Estimated by a model fitted to DFT

NaMgF3(010) (Pnma) on AgAuF4(100) (I4/mcm) | surrogate r2SCAN+rVV10 | interfacial work of separation: 0.7 J m⁻²
4H SiC(11-20) on BaSe(100) (Fm-3m) | surrogate r2SCAN+rVV10 | interfacial work of separation: 0.8 J m⁻²
DyCl3(021) (Cmcm) on V2MoO8(010) (Cmm2) | surrogate r2SCAN+rVV10 | interfacial work of separation: 0.3 J m⁻²
HoRh(111) (Pm-3m) on RuGa2(010) (Fddd) | surrogate r2SCAN+rVV10 (remark: this method failed a lab check: work of separation) | interfacial work of separation: 3.6 J m⁻²
I-42d ZnSnP2(110) on F-43m SiGe(110) | surrogate r2SCAN+rVV10 | interfacial work of separation: 2.5 J m⁻²
TaN(10-11) (P-62m) on NiSi3P4(100) (I-42m) | surrogate r2SCAN+rVV10 (remark: this method failed a lab check: work of separation) | interfacial work of separation: 2.4 J m⁻²
Pm-3m TmTl(110) on I4/m Ti5Te4(110) | surrogate r2SCAN+rVV10 | interfacial work of separation: 1.2 J m⁻²
Cu(111) on ZrC(110) (rock salt structure) | surrogate r2SCAN+rVV10 (remark: this method has passed no lab check, and failed one on pairs that react) | interfacial work of separation: 3.4 J m⁻²
Zr3Al3C5(0001) (P6_3/mmc) on RbHoS2(0001) (R-3m) | surrogate r2SCAN+rVV10 (remark: this method failed a lab check: work of separation) | interfacial work of separation: 0.3 J m⁻²
TmTl(110) (Pm-3m) on PtSe2(0001) (P-3m1) | surrogate r2SCAN+rVV10 | interfacial work of separation: 1.5 J m⁻²
Co(100) (Fm-3m) on In(001) (I4/mmm) | surrogate r2SCAN+rVV10 | interfacial work of separation: 2.4 J m⁻²
BaNiO3(10-10) (P6_3/mmc) on SnWO4(010) (Pnna) | surrogate r2SCAN+rVV10 | interfacial work of separation: 1.5 J m⁻²
CdSe(0001)B (P6_3mc) on CaI2(0001) (P-3m1) | surrogate r2SCAN+rVV10 | interfacial work of separation: 0.3 J m⁻²
NiGe(101) (Pnma) on TaC(100) (Fm-3m) | surrogate r2SCAN+rVV10 | interfacial work of separation: 2.6 J m⁻²
HoMg(100) (Pm-3m) on ErMg(111) (Pm-3m) | surrogate r2SCAN+rVV10 | interfacial work of separation: 2.1 J m⁻²
Zr2InN(0001) (P6_3/mmc) on Re(10-11) (P6_3/mmc) | surrogate r2SCAN+rVV10 | interfacial work of separation: 5.2 J m⁻²